{"formula": "AlAs(001)–YPd3 interface", "xc": "ML-DFT-r2SCAN", "interfacial energy γ [J/m²]": 0.35}
{"formula": "CdTe(110)–Fe3Ga interface", "xc": "ML-DFT-r2SCAN", "interfacial energy γ [J/m²]": 2.08}
{"formula": "Mo3P on GaN(0001)", "xc": "ML-DFT-r2SCAN", "interfacial energy γ [J/m²]": 1.62}
{"formula": "InAlP2(001)–NiAs2 interface", "xc": "ML-DFT-r2SCAN", "interfacial energy γ [J/m²]": 0.90}
{"formula": "ZrMo2 on Si(110), with segregated Pt", "xc": "ML-DFT-r2SCAN", "interfacial energy γ [J/m²]": -0.48}
{"formula": "W5Si3 on InAlAs2(001)", "xc": "ML-DFT-r2SCAN", "interfacial energy γ [J/m²]": 1.56}
{"formula": "HfPd3 on GaN(0001)", "xc": "ML-DFT-r2SCAN", "interfacial energy γ [J/m²]": 1.67}
{"formula": "GaP(110)–ErSb interface", "xc": "ML-DFT-r2SCAN", "interfacial energy γ [J/m²]": 0.46}
{"formula": "InAs(001)–TiC interface", "xc": "ML-DFT-r2SCAN", "interfacial energy γ [J/m²]": 0.86}
{"formula": "AlGaAs2(001)–Mn3Si interface", "xc": "ML-DFT-r2SCAN", "interfacial energy γ [J/m²]": 2.07}
{"formula": "Nb3Ga on Si(001)", "xc": "ML-DFT-r2SCAN", "interfacial energy γ [J/m²]": 0.33}
{"formula": "Si(111)–ScGa2 interface", "xc": "ML-DFT-r2SCAN", "interfacial energy γ [J/m²]": 0.59}